| Crystal | Space group | System | Method | Remark | Result |
|---|---|---|---|---|---|
| GaMg$_2$CuS$_4$ | I-42m | N dopant on a S site (N$_{\mathrm{S}}$) | ML-r²SCAN with HSE06 band edges | further charges may be stable | acceptor ionization energy (0/-) 1.1 eV |
| Co$_2$Zr$_7$Se$_2$ | Imm2 | - | ML-r2SCAN | - | predicted bandgap 0.0 eV |
| Sr2InRh3O8 | R3m | - | ML-HSE06 | - | high-frequency dielectric constant ε$_∞$ 4.9 |
| Ru$_3$PdMn$_2$ | P4/mmm | - | ML-r2SCAN | - | predicted bandgap 0.0 eV |
| WB$_2$/4H-SiC (0001) metal-semiconductor junction | - | - | ML-r²SCAN with HSE06 band edges | this method failed a lab check | n-type barrier height 1.0 eV |
| ZnAgCsTe$_2$ | I-4m2 | - | ML-r²SCAN+rVV10 | - | electron effective mass m* 0.19 m₀ |
| Mg2SnAs4 | Pnma | (001) surface, from the bulk band edges | ML-HSE06 | - | valence band maximum below the vacuum level 5.0 eV |
| melt-quenched amorphous Si$_{36}$Ge$_{21}$Te$_{43}$ | - | - | ML-r²SCAN+rVV10 | a learned potential made the glass | ρ 4.5 g/cm3 |
| PbTi$_5$C$_4$ | P6$_3$/mmc | - | ML-r2SCAN | - | plasma frequency ω$_p$ 3.5 eV |
| CuPd (110)/BaF$_2$ (110) (fluorite type) interface | - | - | ML-r²SCAN+rVV10 with HSE06 band edges | - | n-type barrier height 4.2 eV |
| AcY$_3$O$_6$ | Ia-3 | Mn dopant on an Ac site (Mn$_{\mathrm{Ac}}$) | an ML model of the study of a defect (r²SCAN, against HSE06's band edges, with one trapped carrier's self-interaction removed) | further charges may be stable | E$_f$(defect) at E$_F$ = (E$_V$ + E$_C$)/2 for the most favorable chemical potentials 1.2 eV |
| monoclinic Rb2PbSn(101) surface | C2/c | from the bulk band edges | ML-HSE06 | - | valence band maximum below the vacuum level 2.6 eV |
| Ga$_2$Zn$_2$O$_5$ | R-3 | H interstitial (H$_{\mathrm{i}}$) | an ML model of the study of a defect (r²SCAN, against HSE06's band edges) | further charges may be stable | E$_f$(defect) at E$_F$ = (E$_V$ + E$_C$)/2 for the most favorable chemical potentials -0.1 eV |
| PdMgSc | P-62m | - | ML-r2SCAN | - | predicted bandgap 0.0 eV |
| melt-quenched amorphous 80.9SiO$_2$–12.8SrO–6.4Al$_2$O$_3$ (mol%) | - | - | an ML model of a learned potential | - | ρ 2.5 g/cm3 |
| amorphous Si81Al19 oxide | - | - | an ML model of a learned potential | - | ρ 2.2 g/cm3 |
| P3$_1$21 IrGe$_4$ (0001) covered by Pm-3n Nb$_3$Ge (110) | - | - | ML-r²SCAN+rVV10 | this method failed a lab check | work of separation W$_{sep}$ 4.4 J/m2 |
| Fm-3m Li$_2$Se (111) covered by Pnma YCuS$_2$ (001) | - | - | ML-r²SCAN+rVV10 | this method failed a lab check | work of separation W$_{sep}$ 0.4 J/m2 |
| Cs3BiTe3 | P213 | - | ML-HSE06 | - | predicted bandgap 2.3 eV |
| Mg$_7$SrBaF$_{18}$ | P-1 | - | ML-HSE06 | - | high-frequency dielectric constant ε$_∞$ 2.0 |
| Tl(0001) on Al2SiO5(001) (andalusite structure) | - | - | ML-r²SCAN+rVV10 with HSE06 band edges | - | n-type barrier height 3.1 eV |
| magnesium gallate | Fd-3m | Mg$_{\mathrm{i}}$ migration, ion charge: 2, path: the easiest | ML-r²SCAN on a learned potential's paths | - | migration barrier 0.5 eV |
| WSi$_2$ (110) contact to single-layer PdSe$_2$ | - | - | ML-r²SCAN+rVV10 | - | ideal work of separation (unrelaxed) 2.4 J/m2 |
| Co2Ir | Cmcm | - | ML-r2SCAN | - | modulus of rigidity 106 GPa |